Compound & Functional & Remark & n-type SBH [eV] \\
\hline
V₂GaC(0001)/tetragonal GeO₂(100) interface & ML-r²SCAN+rVV10 with HSE06 band edges & this method failed a lab check & -0.08 \\